Machine-learning estimates, not calculations

Task: estimate the estimated r2SCAN+rVV10 result for the cubic SrHg(111)/hexagonal technetium(10-11) interface.
Answer: work of separation 2.4 J/m²

Task: estimate the estimated r2SCAN+rVV10 result for P63/mmc Sr(0001) on Fm-3m Rh(110).
Answer: work of separation 3.04 J/m²